formula	space group	theory	remark	estimated band gap Eg [eV]
ZnAl2GeSb4	I-42m, no. 121	ML-HSE06+D3	-	0.77
C14H14Cl4Se	P-1	ML-HSE06	-	3.47
NiBSb2	P2/m, no. 10	ML-HSE06	-	0.00
Na9ZnFe10Se12S8	I-4, no. 82	ML-HSE06	-	1.62
CuTaWO7	C2/c, no. 15	ML-HSE06	-	2.07
NaMgTeBr	P-42m, no. 111	ML-HSE06	-	3.35
Ca3FeCoSb5	F222	ML-HSE06	-	0.00
Sc2Al3Bi10Br5O20	P4/mmm, no. 123	ML-HSE06	-	2.28
Lu2Ho2C3	I2_13, no. 199	ML-HSE06	4f levels left out	1.09
Rb3HgPdBr9	Fddd, no. 70	ML-G0W0 with spin-orbit coupling	-	1.84
YbGa2TeIBr4	P2/c, no. 13	ML-HSE06	-	2.21
KVWO6	Cc	ML-DD-r2SCANH with spin-orbit coupling	-	4.50
BaSr2SiO5	I4/mcm, no. 140	ML-HSE06	-	5.50
PrAuTe2	Pbcm, no. 57	ML-G0W0 with spin-orbit coupling	4f levels left out	1.05
AgBiMo2O8	P-3m1, no. 164	ML-HSE06	-	4.22
Li4Cd3Fe(BO3)4	P1, no. 1	ML-HSE06	-	2.37